Crystal & Space group & Method & min(E$_{non}$-FM) − E$_{FM}$ [meV per magnetic atom] \\
\hline
Mn3AlGaAs4 & P21/m & ML-r2SCAN+rVV10 & -44 \\